Rb2CoNp3O12 (R-3m)
functional: ML-DFT-r2SCAN
κ_L,min: 0.763 W m-1 K-1

intermetallic Hf3Ta10Zn4Ni4 (#47)
functional: ML-DFT-r2SCAN
remark: probably metallic, and in good metals electrons carry most of the heat
κ_L,min: 0.789 W m-1 K-1

Pt2Te2Se (#166)
functional: ML-r2SCAN+rVV10
remark: probably metallic, and in good metals electrons carry most of the heat
κ_L,min: 0.452 W m-1 K-1

Sc3Hf3NiAs2 (scandium hafnium nickel arsenide) (#189)
functional: ML-DFT-r2SCAN
remark: probably metallic, and in good metals electrons carry most of the heat
κ_L,min: 0.818 W m-1 K-1

intermetallic Co2CrMg (#123)
functional: ML-DFT-r2SCAN
remark: probably metallic, and in good metals electrons carry most of the heat
κ_L,min: 1.33 W m-1 K-1

NaCu4S4 (sodium copper sulfide) (#59)
functional: ML-DFT-r2SCAN
remark: probably metallic, and in good metals electrons carry most of the heat
κ_L,min: 0.713 W m-1 K-1

intermetallic KPt13 (#226)
functional: ML-DFT-r2SCAN
remark: probably metallic, and in good metals electrons carry most of the heat
κ_L,min: 0.664 W m-1 K-1

intermetallic Ba2FeIr3 (#166)
functional: ML-DFT-r2SCAN
remark: probably metallic, and in good metals electrons carry most of the heat
κ_L,min: 0.485 W m-1 K-1

K3Y3Si2Ge (#81)
functional: ML-DFT-r2SCAN
κ_L,min: 0.483 W m-1 K-1

Sr6Sn2PdO5 (strontium tin palladium oxide) (#12)
functional: ML-r2SCAN+rVV10
κ_L,min: 0.696 W m-1 K-1

Ca2GaSi5Ni4 (#115)
functional: ML-DFT-r2SCAN
remark: probably metallic, and in good metals electrons carry most of the heat
κ_L,min: 1.20 W m-1 K-1

NiPt2Zn3 (P4/mmm)
functional: ML-DFT-r2SCAN
remark: probably metallic, and in good metals electrons carry most of the heat
κ_L,min: 0.90 W m-1 K-1

Ba4Gd6WO16 (barium gadolinium tungsten oxide) (#217)
functional: ML-DFT-r2SCAN
κ_L,min: 0.93 W m-1 K-1

CaSi2O5 (#2)
functional: ML-DFT-r2SCAN
κ_L,min: 2.10 W m-1 K-1

nickel(II) metaphosphate (NiP2O6) (#193)
functional: ML-DFT-r2SCAN
κ_L,min: 1.71 W m-1 K-1

intermetallic Yb3Al6GaFe6 (#157)
functional: ML-DFT-r2SCAN
remark: probably metallic, and in good metals electrons carry most of the heat
κ_L,min: 0.87 W m-1 K-1

Sr3LuBi9O18 (P63/m)
functional: ML-DFT-r2SCAN
κ_L,min: 0.552 W m-1 K-1

tin ditelluride (SnTe2) (#11)
functional: ML-r2SCAN+rVV10
remark: probably metallic, and in good metals electrons carry most of the heat
κ_L,min: 0.299 W m-1 K-1

MgRuAuSn (F-43m)
functional: ML-DFT-r2SCAN
remark: probably metallic, and in good metals electrons carry most of the heat
κ_L,min: 0.676 W m-1 K-1

C4H10SrN2O5 (#2)
functional: ML-r2SCAN+rVV10
κ_L,min: 1.19 W m-1 K-1

intermetallic Cs2Au3Bi4 (#69)
functional: ML-DFT-r2SCAN
remark: probably metallic, and in good metals electrons carry most of the heat
κ_L,min: 0.204 W m-1 K-1

Ba3MgRhO6 (barium magnesium rhodium oxide) (#167)
functional: ML-DFT-r2SCAN
κ_L,min: 0.97 W m-1 K-1

LaFeTiTe (P4/nmm)
functional: ML-DFT-r2SCAN
remark: probably metallic, and in good metals electrons carry most of the heat
κ_L,min: 0.578 W m-1 K-1

CaC2O5 (#55)
functional: ML-DFT-r2SCAN
κ_L,min: 1.36 W m-1 K-1

SrMg2(SbO4)2 (#2)
functional: ML-r2SCAN+U
κ_L,min: 1.05 W m-1 K-1

Ni4PtAl5 (P4/mmm)
functional: ML-DFT-r2SCAN
remark: probably metallic, and in good metals electrons carry most of the heat
κ_L,min: 1.28 W m-1 K-1

Hf2ZrGaC2 (P63/mmc)
functional: ML-DFT-r2SCAN
remark: probably metallic, and in good metals electrons carry most of the heat
κ_L,min: 1.17 W m-1 K-1

intermetallic Mg4PdGa (#216)
functional: ML-DFT-r2SCAN
remark: probably metallic, and in good metals electrons carry most of the heat
κ_L,min: 0.789 W m-1 K-1

SiCo2AsO6 (#146)
functional: ML-r2SCAN+U
κ_L,min: 1.82 W m-1 K-1

Al4Fe2O (aluminum iron oxide) (#139)
functional: ML-DFT-r2SCAN
remark: probably metallic, and in good metals electrons carry most of the heat
κ_L,min: 1.65 W m-1 K-1

Ca2BO3F (#129)
functional: ML-DFT-r2SCAN
κ_L,min: 1.59 W m-1 K-1

Nb7RuSe4S9 (#3)
functional: ML-r2SCAN+rVV10
remark: probably metallic, and in good metals electrons carry most of the heat
κ_L,min: 0.86 W m-1 K-1